Source of all values: a machine-learned model estimating the named method's output, not calculations or measurements. Some random noise has been added.

Our estimated HSE06 estimate of the interstitial detachment energy (cost of moving the added interstitial far from the cluster, all species neutral) for the defect in Si (Fd-3m) made by adding an extra Au atom between lattice sites to a single Sb2V defect is 4.66 eV.
The pair binding energy (neutral charge states, negative if unbound) obtained with estimated HSE06 for the Au-on-Si substitution with Ni at an interstitial site as its nearest neighbour in silicon is 1.28 eV.
For the pairwise binding energy for a defect pair in silicon with the Mo interstitial next to a single La atom replacing Si (remark: all defects neutral), the estimated HSE06 value is 2.6 eV.
With exchange and correlation described by estimated HSE06, the association energy (energy released on pairing, with all species neutral) for a single Pd atom replacing Ge directly beside Zr at a site normally held by Ge in SiGe, ordered as zinc blende (the real alloy is random) is 0.65 eV.
In this work, the pair binding energy for the vanadium interstitial next to Ag on the Ge sublattice in SiGe (remark: all defects neutral) at the estimated HSE06 level is about 2.3 eV.
Estimated pairing energy (isolated neutral defects minus neutral pair, positive if bound) for the Nb interstitial directly beside the Sc interstitial in SiGe (F-43m) (estimated HSE06): 1.2 eV.
In the case of one Ru atom in an interstitial position next to one W atom in place of a host Si atom in Si (Fd-3m) (remark: all defects neutral), the defect-pair binding energy from estimated HSE06 is about 1.7 eV.
Estimated HSE06 puts the pair binding energy (energy of the isolated neutral defects minus that of the neutral pair) for one N atom in an interstitial position and the Mn_Si substitutional defect in adjacent positions in the SiGe lattice at 2.0 eV.
The predicted pair binding energy (energy of the isolated neutral defects minus that of the neutral pair) for the 1NN complex of an extra Ru atom between lattice sites with a single Ru atom replacing Si in silicon, using estimated HSE06, is 1.0 eV.
For the total binding energy (neutral cluster relative to all its separate neutral parts, positive if bound) of a vacant site bordered by one Mg and one Zn in substitutional positions in silicon, estimated HSE06 yields about 4.4 eV.
For silicon with substitutional Zn sitting right next to an interstitial Ni atom, estimated HSE06 gives the pair dissociation energy (energy needed to split the neutral pair into isolated neutral defects) as 1.9 eV.
Going by estimated HSE06, the pair dissociation energy (energy needed to split the neutral pair into isolated neutral defects) for an extra H atom between lattice sites and the Cd_Si substitutional defect side by side in silicon should be 2.3 eV.
For a single Pd atom replacing Si paired with B at an interstitial site at nearest-neighbour distance in silicon, the binding energy (cost of moving the two defects far apart, all species neutral) expected from estimated HSE06 is 3.8 eV.
In the case of Ta occupying one Si site next to substitutional Cd in silicon, the neutral-pair binding energy from estimated HSE06 is about 1.0 eV.
The estimated HSE06 data give the pair dissociation energy (energy needed to split the neutral pair into isolated neutral defects) for one C atom in an interstitial position in the first coordination shell of Ni at an interstitial site in silicon as 1.0 eV.
The pair dissociation energy (energy needed to split the neutral pair into isolated neutral defects) obtained with estimated HSE06 for the nearest-neighbour pair of an interstitial Ni atom and a single Mo atom replacing Si in Si is 1.5 eV.
Within estimated HSE06, the capture energy (drop in energy on adding one neutral interstitial to the neutral cluster) for Ge containing N at an interstitial site attached to the Al3V cluster comes to about 5.4 eV.
Evaluating the binding energy for a substitutional W atom adjacent to an extra Pt atom between lattice sites in Si (remark: all defects neutral) with estimated HSE06 gives 1.85 eV.
